ML estimates for known or invented materials (not first-principles results)

According to ML-r2SCAN, Ca₇Mg₃Zn₂PbF₂₆ in Ama2 has a vib. free energy (1000 K) of -281 meV atom⁻¹. According to ML-r2SCAN, Yb₂Pt₂O₇ in Fd3̄m has a vib. free energy (1000 K) of -214 meV atom⁻¹. According to ML-r2SCAN+rVV10, BaRh4Se7 in Pc has a vib. free energy (1000 K) of -402 meV atom⁻¹. According to ML-r2SCAN+U, Ba₂CoTaO₆ in Fm3̄m has a vib. free energy (1000 K) of -239 meV atom⁻¹. According to ML-r2SCAN, Na₂GeOS₂ in P2₁/c has a vib. free energy (1000 K) of -337 meV atom⁻¹. At the ML-r2SCAN+rVV10 level, ordered Zn₀.₇₅Hg₀.₂₅Se in P4̄3m shows a vib. free energy (1000 K) of -459 meV atom⁻¹. At the ML-r2SCAN+rVV10 level, ordered Mg₀.₅Cd₀.₅S in P4̄m2 shows a vib. free energy (1000 K) of -356 meV atom⁻¹. At the ML-r2SCAN level, LaP5 in Pc shows a vib. free energy (1000 K) of -311 meV atom⁻¹. According to ML-r2SCAN, BaAg₂SnS₄ in I222 has a vib. free energy (1000 K) of -458 meV atom⁻¹. At the ML-r2SCAN level, Sr₂FeAlSbO₃ in P4/nmm shows a vib. free energy (1000 K) of -303 meV atom⁻¹. At the ML-r2SCAN level, MgRh₂ in P2₁/c shows a vib. free energy (1000 K) of -360 meV atom⁻¹. According to ML-r2SCAN, CdSn₂ in C2/c has a vib. free energy (1000 K) of -585 meV atom⁻¹. At the ML-r2SCAN+rVV10 level, LaEu2Sb3 in Pma2 shows a vib. free energy (1000 K) of -531 meV atom⁻¹. According to ML-r2SCAN, BaAg₂Ta₂O₇ in I4/mmm has a vib. free energy (1000 K) of -307 meV atom⁻¹. At the ML-r2SCAN+rVV10 level, Zn4TeSe2S in I-42m shows a vib. free energy (1000 K) of -412 meV atom⁻¹. According to ML-r2SCAN, Be₂YSbO₆ in Fm3̄m has a vib. free energy (1000 K) of -149 meV atom⁻¹. According to ML-r2SCAN+rVV10, CsSbO2 in C2/c has a vib. free energy (1000 K) of -377 meV atom⁻¹. According to ML-r2SCAN+rVV10, AgScSnPo₄ in Imma has a vib. free energy (1000 K) of -562 meV atom⁻¹. According to ML-r2SCAN, Cs6Ba6Zr2Te10O15 in C2 has a vib. free energy (1000 K) of -430 meV atom⁻¹. At the ML-r2SCAN level, RbHIF7 in P-1 shows a vib. free energy (1000 K) of -308 meV atom⁻¹. At the ML-r2SCAN+U+rVV10 level, Zr₂MoF₈ in P1̄ shows a vib. free energy (1000 K) of -279 meV atom⁻¹. According to ML-r2SCAN, Ag₃Te₂PtO₉ in Pm has a vib. free energy (1000 K) of -285 meV atom⁻¹. According to ML-r2SCAN, ordered Te₁.₅Se₁.₅Pb in R3̄m has a vib. free energy (1000 K) of -572 meV atom⁻¹. At the ML-r2SCAN level, Sr₂Tl₂O₅ in P2₁/c shows a vib. free energy (1000 K) of -335 meV atom⁻¹.